# Estimates from a network trained on simulations

CsCdRhBr6 (P312) by ML-r2SCAN+rVV10 shifted to the HSE06 gap → η_max of an ideal 0.5 μm thick solar cell (direct transitions only) 3 %
BiInO2F2 (Pbcm) by ML-r2SCAN shifted to the HSE06 gap → η_max of an ideal 0.5 μm thick solar cell (direct transitions only) 0 %
CaNiGeO(PO4)2 (Pnma) by ML-r2SCAN+U shifted to the HSE06 gap → η_max of an ideal 0.5 μm thick solar cell (direct transitions only) 0 %
CaMn3O6 (Cm) by ML-r2SCAN+U shifted to the HSE06 gap → η_max of an ideal 0.5 μm thick solar cell (direct transitions only) 10 %
CaZnSn2As4 (I-4) by ML-r2SCAN+rVV10 shifted to the HSE06 gap → η_max of an ideal 0.5 μm thick solar cell (direct transitions only) 26 %
C4H8BrN5 (P-1) by ML-r2SCAN+rVV10 shifted to the HSE06 gap → η_max of an ideal 0.5 μm thick solar cell (direct transitions only) 0 %
Al3BiTe6 (P21/m) by ML-r2SCAN shifted to the HSE06 gap+SOC → η_max of an ideal 0.5 μm thick solar cell (direct transitions only) 13 %
C14H10CdN6In6 (C2/c) by ML-r2SCAN+rVV10 shifted to the HSE06 gap → η_max of an ideal 0.5 μm thick solar cell (direct transitions only) 10 %